Machine-learning estimates for real and hypothetical materials

ML-r2SCAN meta-GGA run on Ca6HfSe8 in Fm-3m finished: κL (avg., isotopically pure, 300 K, r2SCAN-BTE) = 4.3 W m⁻¹ K⁻¹
ML-r2SCAN+rVV10 run on LaBi3O6 in I4/mmm finished: predicted band-gap energy = 1.45 eV
ML-r2SCAN meta-GGA run on TiPd in Pmma, no. 51, single Pd ↔ Ti site swap, charge: 0 finished: close anti-site pair energy = 0.90 eV
ML-r2SCAN+rVV10 run on Al0.36Ta0.35Lu0.29O1.85 glass (remark: a learned potential made the glass) finished: mass density ρm = 7.02 g/cm^3
ML-r2SCAN+rVV10 with HSE06 band edges run on PrPt2(100) on top of SiC2N4(100), lattice match 2 (remark: this method failed a lab check; 4f levels left out) finished: ΦBn = 2.53 eV
ML-DD-r2SCANH with spin-orbit coupling run on K2PbHgF8 in P2/m, no. 10 finished: predicted band-gap energy = 6.81 eV
ML-r2SCAN+rVV10 with HSE06 band edges run on cubic NbN(100) on top of PbS(110) (remark: this method failed a lab check) finished: ΦBn = -0.50 eV
ML-r2SCAN+rVV10 with HSE06 band edges run on In(001)/1L ZrS3 junction (remark: this method failed a lab check) finished: ΦBn = 0.07 eV
an ML model of the study of adsorption in HSE06+D4 (starting from r2SCAN's structures) run on PtGaAl4 in I4_1/amd, no. 141, (100) slab finished: hydrogen adsorption energy E_ads at the HSE06-D4 level = -0.48 eV
ML-r2SCAN+rVV10 with HSE06 band edges run on LiNbO3(11-20)/Si(111) heterointerface, lattice match 3 finished: valence-band offset (film minus the substrate) = -4.01 eV
ML-r2SCAN meta-GGA run on Zn3WO6 in Pbca, no. 61, (100) slab finished: E_vac − E_VBM = 6.67 eV
ML-r2SCAN meta-GGA run on Hf0.81Si0.14Zr0.05O2 glass (remark: a learned potential made the glass) finished: DC dielectric constant = 16.6
ML-r2SCAN+rVV10 run on BaSnO3(100) on Ag2BaSnS4(010) (remark: this method failed a lab check) finished: work of separation per unit area = 0.80 J/m2
ML-r2SCAN meta-GGA run on KAu3SeS in P3m1 (remark: without LO-TO splitting) finished: ω_max(Γ) = 318 cm^-1
ML-HSE06 + SOC run on Hg0.3125Mg0.6875Se0.1875Te0.8125–MgTe heterointerface on InAs0.8125Sb0.1875(001) (remark: this method failed a lab check) finished: conduction-band offset (second layer minus the first layer) = 1.08 eV
ML-r2SCAN meta-GGA run on Ti2V2Co3Ir4Ru in Pmma, no. 51 finished: formation enthalpy = -0.51 eV atom⁻¹
ML-HSE06 + SOC run on InAs1−xPx (x = 0.0625)–In0.5Ga0.5P0.5Sb0.5 heterointerface on InAs0.1875P0.8125(001) (remark: this method failed a lab check) finished: valence-band offset (first layer minus the second layer) = -0.20 eV
ML-r2SCAN+rVV10 with HSE06 band edges run on P63/mmc MnSb(10-10) on Pm-3m KNiF3(100) (remark: this method failed a lab check) finished: ΦBn = 3.11 eV
ML-r2SCAN meta-GGA run on LiB6O9F in Fdd2, (133) surface, from the bulk band edges finished: E_vac − E_VBM = 9.11 eV
ML-HSE06 hybrid DFT run on H3S2N3O in P21/m finished: predicted band-gap energy = 4.30 eV
ML-r2SCAN+rVV10 with HSE06 band edges run on CuZn(110) on WO3(001) (monoclinic tungsten trioxide structure) finished: ΦBn = 0.22 eV
ML-r2SCAN with HSE06 band edges run on RhGe on CdTe(001) (remark: this method failed a lab check) finished: ΦBn = 0.41 eV
ML-r2SCAN meta-GGA run on Y3Zn2Si4 in P4/m, no. 83, (100) slab finished: work function = 3.88 eV
ML-r2SCAN meta-GGA run on Sc3Hf2Si3 in Cmcm finished: shear modulus G = 71 GPa